ML estimates for materials that may not exist (not first-principles results)

Sc5Pb3 on a SiGe(001) substrate by ML-r²SCAN with HSE06 band edges (remark: this method failed a lab check) => barrier height ΦBn 0.31 eV